Machine-learning estimates, not calculations

| Formula | Functional | Remark | Work of separation [J/m²] |
|---|---|---|---|
| AgMg(110) on Nb-ended Nb2AlC(0001) (211 MAX structure) | ML-predicted r2SCAN+rVV10 | this method has passed no lab check, and failed one on pairs that react | 3.3 |
| Na<sub>2</sub>HgO<sub>2</sub>(001) [I4/mmm] grown on KBiS<sub>2</sub>(11-20) [R-3m] | ML-predicted r2SCAN+rVV10 | - | 0.3 |
| PrOBr(001) [P4/nmm] grown on PdSe(001) [P4<sub>2</sub>/mbc] | ML-predicted r2SCAN+rVV10 | - | 0.4 |
| Ge<sub>2</sub>Sb<sub>2</sub>Te<sub>5</sub>(0001) [P-3m1] grown on RbCaF<sub>3</sub>(100) [Pm-3m] | ML-predicted r2SCAN+rVV10 | - | 0.2 |
| Sc<sub>2</sub>C(0001) [P-3m1] grown on Al(100) [Fm-3m] | ML-predicted r2SCAN+rVV10 | - | 2.9 |
| Mg(0001) [P6<sub>3</sub>/mmc] grown on Bi<sub>2</sub>Ru<sub>2</sub>O<sub>7</sub>(111) [Fd-3m] | ML-predicted r2SCAN+rVV10 | - | 3.4 |
| LaCu<sub>2</sub>(10-11) [P6/mmm] grown on ScGe(001) [Cmcm] | ML-predicted r2SCAN+rVV10 | - | 1.9 |
| Pnma CuSbS2(001) on Pmc21 ScAlN2(100) [wurtzite (11-20)] | ML-predicted r2SCAN+rVV10 | - | 1 |
| Zr(0001) [P6<sub>3</sub>/mmc] grown on NaN<sub>3</sub>(01-12) [R-3m] | ML-predicted r2SCAN+rVV10 | this method failed a lab check: work of separation | 1 |
| Sr(0001) [P6<sub>3</sub>/mmc] grown on Ti<sub>3</sub>Al(0001) [P6<sub>3</sub>/mmc] | ML-predicted r2SCAN+rVV10 | - | 1.9 |
| Mo<sub>2</sub>C(101) [Pbcn] grown on Pt<sub>2</sub>Te<sub>3</sub>(0001) [R-3m] | ML-predicted r2SCAN+rVV10 | - | 2.1 |
| I4/mcm TiSb2(110) on Fm-3m Pd(110) | ML-predicted r2SCAN+rVV10 | - | 3.5 |